| Formula | Symmetry | Functional | Estimated band gap [eV] |
|---|---|---|---|
| SbVO5 | P21/c, No. 14 | ML-hybrid DFT (HSE06) | 3.50 |
| InAu4Y | C2/m, No. 12 | ML-hybrid DFT (HSE06) | 0.00 |
| La2SbTe2 | Ibam, No. 72 | ML-hybrid DFT (HSE06) | 0.00 |
| Nb2Ba4SeO12 | P-31m, No. 162 | ML-hybrid DFT (HSE06) | 3.89 |
| Ta2Sn2O7 | P-1, No. 2 | ML-hybrid DFT (HSE06) | 2.87 |
| Cd12Zn3GeS16 | I-43m | ML-hybrid DFT (HSE06) | 1.54 |
| Al6MgCa2Te6Se6 | P-3m1, No. 164 | ML-hybrid DFT (HSE06) | 2.50 |
| Se2H2SrO4 | P43212, No. 96 | ML-hybrid DFT (HSE06) | 4.84 |
| Hg2As3P | Cm, No. 8 | ML-hybrid DFT (HSE06) | 0.09 |
| Cu2ZnGeTe4 | I-4 | ML-HSE06+D3 | 0.56 |
| RuSn11O24 | Pmmm, No. 47 | ML-hybrid DFT (HSE06) | 2.07 |
| Mn2TeCl6 | R-3, No. 148 | ML-hybrid DFT (HSE06) | 3.19 |
| K4AuOCl | C2/c | ML-hybrid DFT (HSE06) | 1.92 |
| Cd3SeS2 | Cmc21, No. 36 | ML-hybrid DFT (HSE06) | 1.99 |
| RbH5Si9O3F3 | P-1, No. 2 | ML-hybrid DFT (HSE06) | 2.67 |
| MoTiSr2O6 | P21/c, No. 14 | ML-hybrid DFT (HSE06) | 0.78 |
| Al2RaO4 | P6322, No. 182 | ML-HSE06 with spin-orbit coupling | 5.29 |
| C4H8N2O2 | Pbca, No. 61 | ML-HSE06 with spin-orbit coupling | 6.08 |
| InZr3C2 MAX phase | - | ML-hybrid DFT (HSE06) | 0.00 |
| WCaSiO5 | C2/c, No. 15 | ML-hybrid DFT (HSE06) | 0.96 |
| Na2CaSb4Pt8 | Cmce, No. 64 | ML-hybrid DFT (HSE06) | 0.00 |
| AlTlS2 | Cmcm, No. 63 | ML-hybrid DFT (HSE06) | 2.08 |
| Zr2Tl7O9 | Cm, No. 8 | ML-hybrid DFT (HSE06) | 1.48 |
| ScSbS | P21/m, No. 11 | ML-hybrid DFT (HSE06) | 0.00 |
| Sr5TeSe4 | Pnna, No. 52 | ML-hybrid DFT (HSE06) | 2.77 |
| Tl3La15Ge2C4Cl30 | P21, No. 4 | ML-DD-r²SCANH with r²SCAN's spin-orbit coupling | 2.53 |
| SnBa3Te4 | P4/mmm, No. 123 | an ML model of an optimally tuned hybrid with spin-orbit coupling | 1.26 |
| foordite Nb2SnO6 | - | ML-HSE06 with spin-orbit coupling | 2.42 |
| BiSrO2F | P4/nmm, No. 129 | ML-hybrid DFT (HSE06) | 2.26 |
| Gd2CsF7 | Pbam, No. 55 | ML-hybrid DFT (HSE06) | 8.79 |
| Sc3TlGe3Se3S5 | P21 | ML-hybrid DFT (HSE06) | 1.74 |
| Pd2RbAs3 | R-3m, No. 166 | ML-hybrid DFT (HSE06) | 0.62 |